Learned estimates of DFT results for materials that may not exist (not calculations)

Formula; Symmetry; System; Theory; Remark; Result
MgSe/InxAl1−xAs (x = 0.25) heterostructure, pseudomorphic on GaSb(001); -; -; ML-HSE06+SOC; this method failed a lab check; conduction-band edge of In0.25Al0.75As above that of MgSe -0.27 eV
I41md NbAs(001) on F-43m BN(110), fit 2; -; -; ML-r2SCAN+rVV10; this method failed a lab check; ideal work of separation 2.77 J m⁻²
orthorhombic TaNb2WTe8; Imm2; -; ML-r2SCAN; -; formation energy per atom -0.39 eV per atom
SrHfxTi1−xO3 (x = 0.5)/KxAg1−xTaO3 (x = 0.5) heterostructure, pseudomorphic on NdScO3(001); -; -; an ML model of a dielectric-dependent hybrid+SOC; this method failed a lab check; valence-band edge of SrHf0.5Ti0.5O3 above that of K0.5Ag0.5TaO3 -0.34 eV
ScAu on H-terminated diamond(001); -; -; ML-r2SCAN with HSE06 band edges; this method failed a lab check; ΦBn 4.52 eV
hexagonal Sb (antimony); P6_3/mmc; isolated Ho impurity; ML-r2SCAN; -; heat of solution ΔH_sol from the pure element -0.96 eV
rhombohedral Mg2MnSnO6; R3; Ba substituting for Mg; ML-r2SCAN with HSE06 band edges; further charges may be stable; donor level (+/0) above Ev 1.01 eV
BaNiF6(11-20) (R-3m)/FeGa3(101) (P4_2/mnm) stack; -; -; ML-r2SCAN+rVV10; this method failed a lab check; ideal work of separation 2.16 J m⁻²
orthorhombic CaNi5Sb3; Cmcm; -; ML-r2SCAN; -; shear modulus G 39.0 GPa
tetragonal CaPt2Ag4; P4_2/mnm; -; ML-r2SCAN; -; shear modulus G 31.8 GPa
orthorhombic Cs3GaBi2; Ibam; -; ML-r2SCAN; -; average LTC at room temperature excluding isotope scattering, from r2SCAN Boltzmann transport calculations 0.41 W m⁻¹ K⁻¹
VS2–single-layer MoSSe (Se side down) interface; -; -; ML-r2SCAN+rVV10; -; Wad (unrelaxed) 0.35 J m⁻²
AuGa2 on GaSb(001); -; -; ML-r2SCAN; -; interface energy 0.59 J m⁻²
tetragonal BaLa6Y7Sb14; I4/m; -; ML-r2SCAN+rVV10; -; formation energy per atom -1.40 eV per atom
EuI3; P21/m; -; ML-r2SCAN+rVV10; without LO-TO splitting; highest optical phonon frequency at Γ 141 1/cm
triclinic Ce3Zr3Sc4O18; P1; -; ML-r2SCAN; -; average electron effective mass 48 m0
ZrSiS–single-layer MoSi2N4 interface; -; -; ML-r2SCAN+rVV10; -; Wad (unrelaxed) 0.32 J m⁻²
Zn2IrCu3; R-3m; (10-17) surface; ML-PBEsol; -; surface energy per unit area 1.67 J m⁻²
V2AlC(0001) (P6_3/mmc)/GaSb(100) (F-43m) stack; -; -; ML-r2SCAN+rVV10 with HSE06 band edges; this method failed a lab check; ΦBn 0.59 eV
B6O; R-3m; C on O's site; ML-HSE06; further charges may be stable; donor level (+/0) above Ev 0.39 eV
orthorhombic BaCuScS3; Cmcm; K substituting for Ba; ML-HSE06; further charges may be stable; acceptor level (0/-) above Ev 0.02 eV
rutile-structured TiO2(110)–Zn(0001) interface; -; -; ML-r2SCAN+rVV10 with HSE06 band edges; -; ΦBn 0.50 eV
P42/mnm FeGa3(101) on F-43m InP(110); -; -; ML-r2SCAN+rVV10 with HSE06 band edges; -; valence-band edge of FeGa3 above that of InP 0.49 eV
cubic ZnOsP; F-43m; -; ML-r2SCAN; -; formation energy per atom 0.05 eV per atom